yttrium in copper at 900 K was studied in ML-DFT-r2SCAN, where its intergranular segregation free energy equals -1.40 eV.

Within ML-DFT-r2SCAN, titanium in iridium at 850 K is found to have an intergranular segregation free energy of -0.20 eV.

Within ML-DFT-r2SCAN, magnesium in platinum at 750 K is found to have an intergranular segregation free energy of 0.05 eV.

In in Ag at 600 K was studied in ML-DFT-r2SCAN, where its intergranular segregation free energy equals -0.12 eV.

Within ML-DFT-r2SCAN, Rh in hcp Co at 750 K is found to have an intergranular segregation free energy of -0.18 eV.

Within ML-DFT-r2SCAN, lithium in copper at 900 K is found to have an intergranular segregation free energy of -0.23 eV.

tungsten in palladium at 600 K was studied in ML-DFT-r2SCAN, where its intergranular segregation free energy equals -0.16 eV.

Within ML-DFT-r2SCAN, Ti in Cu at 400 K is found to have an intergranular segregation free energy of -0.48 eV.

Within ML-DFT-r2SCAN, rhenium in aluminum at 700 K is found to have an intergranular segregation free energy of -0.29 eV.

Zn in Ag at 450 K was studied in ML-DFT-r2SCAN, where its intergranular segregation free energy equals -0.13 eV.

As in Au at 650 K was studied in ML-DFT-r2SCAN, where its intergranular segregation free energy equals -0.38 eV.

Within ML-DFT-r2SCAN, strontium in copper at 400 K is found to have an intergranular segregation free energy of -2.00 eV.

Sr in Ni at 500 K was studied in ML-DFT-r2SCAN, where its intergranular segregation free energy equals -2.21 eV.

Within ML-DFT-r2SCAN, carbon in aluminum at 650 K is found to have an intergranular segregation free energy of -0.47 eV.

Within ML-DFT-r2SCAN, iridium in molybdenum at 800 K is found to have an intergranular segregation free energy of -1.25 eV.

rhenium in molybdenum at 450 K was studied in ML-DFT-r2SCAN, where its intergranular segregation free energy equals -0.35 eV.

indium in silver at 550 K was studied in ML-DFT-r2SCAN, where its intergranular segregation free energy equals -0.13 eV.

Within ML-DFT-r2SCAN, selenium in copper at 500 K is found to have an intergranular segregation free energy of -0.83 eV.

H in Co at 700 K was studied in ML-DFT-r2SCAN, where its intergranular segregation free energy equals -0.21 eV.

O in Ru at 600 K was studied in ML-DFT-r2SCAN, where its intergranular segregation free energy equals -1.46 eV.

antimony in nickel at 600 K was studied in ML-DFT-r2SCAN, where its intergranular segregation free energy equals -0.74 eV.

tin in ruthenium at 600 K was studied in ML-DFT-r2SCAN, where its intergranular segregation free energy equals -0.70 eV.

Tl in Cu at 450 K was studied in ML-DFT-r2SCAN, where its intergranular segregation free energy equals -0.76 eV.

Te in Pt at 800 K was studied in ML-DFT-r2SCAN, where its intergranular segregation free energy equals -0.72 eV.

Within ML-DFT-r2SCAN, Mo in Ni at 450 K is found to have an intergranular segregation free energy of -0.28 eV.

Within ML-DFT-r2SCAN, tungsten in aluminum at 700 K is found to have an intergranular segregation free energy of -0.35 eV.

H in Ru at 750 K was studied in ML-DFT-r2SCAN, where its intergranular segregation free energy equals -0.49 eV.

tellurium in copper at 900 K was studied in ML-DFT-r2SCAN, where its intergranular segregation free energy equals -0.91 eV.

Within ML-DFT-r2SCAN, antimony in nickel at 800 K is found to have an intergranular segregation free energy of -0.72 eV.

Within ML-DFT-r2SCAN, O in Rh at 600 K is found to have an intergranular segregation free energy of -1.18 eV.

magnesium in tantalum at 450 K was studied in ML-DFT-r2SCAN, where its intergranular segregation free energy equals -0.65 eV.

copper in gold at 500 K was studied in ML-DFT-r2SCAN, where its intergranular segregation free energy equals -0.14 eV.